Machine-learned estimates follow: all values approximate what the named method would give, and none is a calculation or measurement. Some random noise has been added.

In this work, the association energy for neutral pair from neutral constituents (positive if bound) for Br on C's site next to Se on C's site in 4H-SiC (P63mc) at the estimated HSE06 level is about 0.01 eV.
In estimated HSE06, the defect-defect binding energy associated with the nearest-neighbour pair of a single Hf atom replacing Te and substitutional As on the Mo site in single-layer molybdenum ditelluride (remark: all defects neutral) is 2.3 eV.
The pair binding energy for neutral defects (isolated defects minus complex) obtained with estimated HSE06 for Ca on C's site next to F on C's site in C (Fd-3m) is 7.7 eV.
At the estimated HSE06 level, the binding energy (energy cost of separating the pair) for neutral pair from neutral constituents for interstitial Na next to interstitial O in wurtzite BeO (P63mc) is 4.9 eV.
Estimated HSE06 | P on O's site next to S on O's site in alpha-SnO (P4/nmm) | complex binding energy (positive means attraction) for neutral defects | 0.57 eV
For a defect pair of a niobium substitutional on aluminum and interstitial iron in rhombohedral LAO, the binding energy Eb (positive if bound) for neutral defects expected from estimated HSE06 is 1.2 eV.
When the (Zr_i + P_O) complex in cubic Sc2O3 (Ia-3) is treated with estimated HSE06, the binding energy Eb for neutral defects (positive if bound) is about 4.74 eV.
The estimated HSE06 number for the binding energy of one Hf atom in place of a host W atom and the C_Se substitutional defect on neighbouring sites in single-layer tungsten diselenide (remark: all defects neutral) is 0.9 eV.
